tetragonal Cd₆Mg₂Ba₆Se₆O₃F₁₀ [I4/mmm, tetragonal]
functional: ML-r2SCAN meta-GGA
effective hole mass: 1.13 m₀

P6/mmm ScB2(10-11) on I-42m NiSi3P4(102)
functional: ML-r2SCAN+rVV10
remark: this method failed a lab check
ideal work of separation (W_sep): 2.23 J/m²

NaAu3Fe4O12 [Im-3]
functional: ML-r2SCAN meta-GGA
G: 85 GPa

VPt₃ contact to c-BN(110)
functional: ML-r2SCAN meta-GGA
areal energy density of the interface: 3.67 J/m²

ScSn2 on 4H-SiC(000-1)
functional: ML-r2SCAN meta-GGA
areal energy density of the interface: 1.22 J/m²

amorphous Ge–As–Te–Se (4 at.% Ge, 35 at.% As, 47 at.% Te and 14 at.% Se)
functional: ML-r2SCAN+D3
remark: a learned potential made the glass
formation energy per atom: 0.08 eV per atom

Fm-3m Cu(110) on I4/mcm KN3(100)
functional: ML-r2SCAN+rVV10 with HSE06 band edges
remark: this method failed a lab check
n-type Schottky barrier height: 2.30 eV

amorphous P–N–H (65 at.% P, 8 at.% N and 27 at.% H, mass density 1.966 g cm⁻³)
functional: ML-r2SCAN+rVV10
remark: a learned potential made the glass
formation energy per atom: 0.05 eV per atom

NiAl(110) on a ZrSi₂(001) substrate
functional: ML-r2SCAN+rVV10
remark: this method failed a lab check
separation work: 2.68 J/m²

monoclinic PtF₄ [P2₁/c, monoclinic], sulfur at the fluorine position (S_F)
functional: ML-r2SCAN with HSE06 band edges
remark: further charges may be stable
E(1+/0) - E_VBM: 0.96 eV

Si/Si₁₋ₓGeₓ (x = 0.28125) heterostructure on Ge(110)
functional: ML-HSE06 with spin–orbit coupling
remark: this method failed a lab check
conduction-band offset (Si₀.₇₁₈₇₅Ge₀.₂₈₁₂₅ minus Si): 0.16 eV

In0.0625Al0.9375N/GaN on ZnO(0001)
functional: ML-HSE06 with spin–orbit coupling
remark: this method failed a lab check
valence-band offset (In₀.₀₆₂₅Al₀.₉₃₇₅N minus GaN): -0.47 eV

amorphous Si70C22N8 at 2.227 g/cm³
functional: ML-r2SCAN+rVV10
remark: a learned potential made the glass
Young's modulus (Y): 123 GPa

ZnS(100) (F4̄3m) with a SrTiO₃(110) (Pm3̄m) overlayer
functional: ML-r2SCAN+rVV10
remark: this method failed a lab check
ideal work of separation (W_sep): 0.97 J/m²

monoclinic Ti₂P₂O₁₂Se [Cc, monoclinic]
functional: ML-r2SCAN meta-GGA
effective hole mass: 4.6 m₀

crystalline Hf₃NbN₄ on top of Al₂O₃, with 4.5 O/nm² at the interface
functional: ML-r2SCAN meta-GGA
remark: a learned potential made the glass
unrelaxed work of separation: 4.60 J/m²

BaSnO₃(110) (Pm3̄m)/CaPdF₆(011̄2) (R3̄) stack
functional: ML-r2SCAN+rVV10 with HSE06 band edges
valence-band offset (BaSnO₃ minus CaPdF₆): 2.20 eV

tetragonal NiC₃Pt₄ [P4/mmm, tetragonal]
functional: ML-r2SCAN meta-GGA
bulk modulus K: 269 GPa

tetragonal YAg₂F₅ [P4/mmm, tetragonal]
functional: ML-r2SCAN meta-GGA
electronic contribution to the dielectric constant: 2.61

(101̄)-oriented monoclinic Mn₂ZnS₃ surface [P2₁/m, monoclinic], from the bulk band edges
functional: ML-HSE06 hybrid DFT
IP: 6.34 eV

(112̄0)-oriented hexagonal AlZrHf₂C₂ surface [P6₃/mmc, hexagonal]
functional: ML-r2SCAN meta-GGA
surface energy per unit area: 2.29 J/m²

Pm-3m ErMg(110) on Pm-3m KZnF3(110)
functional: ML-r2SCAN+rVV10 with HSE06 band edges
remark: this method failed a lab check; 4f levels left out
n-type Schottky barrier height: 1.16 eV

(001)-oriented monoclinic URb₂Sb₂Se₆ surface [C2/m, monoclinic]
functional: ML-r2SCAN+rVV10
surface energy per unit area: 0.32 J/m²

Li12Cd6Pd [R-3], (21-31) surface
functional: ML-r2SCAN meta-GGA
surface energy per unit area: 0.67 J/m²

amorphous SiO2/HfO2 with an oxide layer of Au, at 10.9×10¹⁴ cations/cm²
functional: ML-r2SCAN meta-GGA
remark: a learned potential made the glass; this method failed a lab check; the HfO2 is largely crystalline
ΔV_T: -0.607 V

monoclinic Mo₂AlAgO₈ [C2/c, monoclinic], molybdenum vacancy (V_Mo)
functional: ML-HSE06 hybrid DFT
remark: further charges may be stable
E(0/1−) - E_VBM: 1.41 eV

NbSe₂–WSSe monolayer (S side down) interface
functional: ML-r2SCAN+rVV10 with HSE06 band edges
remark: this method failed a lab check
n-type Schottky barrier height: 1.48 eV

V₃B₂(100) (P4/mbm)/Sr₃Sn₂O₇(001) (Cmcm)
functional: ML-r2SCAN+rVV10 with HSE06 band edges
remark: this method failed a lab check
n-type Schottky barrier height: 0.17 eV

monoclinic Zn₂GeO₃ [P2₁/c, monoclinic]
functional: ML-HSE06, on the structure from r2SCAN+U
electronic contribution to the dielectric constant: 3.83

Rb3Y2UTe6 [C2/m]
functional: ML-r2SCAN+rVV10
isotopically pure average lattice thermal conductivity at room temperature (r2SCAN, BTE): 2.14 W/m·K

orthorhombic Ce₂InLiN₄ [Cmcm, orthorhombic]
functional: ML-r2SCAN meta-GGA
electron effective mass: 10.2 m₀

Sr16SbSi7O32 [P1]
functional: ML-r2SCAN meta-GGA
remark: without LO-TO splitting
maximum zone-center phonon frequency (no LO-TO splitting): 1000 cm⁻¹